| crystal | functional | remark | Schottky barrier height for electrons [eV] |
|---|---|---|---|
| BaSi6 on 4H-SiC(0001) | ML-r2SCAN with HSE06 band edges | this method failed a lab check | 0.91 |
| Nb3Te4 on Si(001), with segregated Ti | ML-r2SCAN with HSE06 band edges | this method failed a lab check | 0.38 |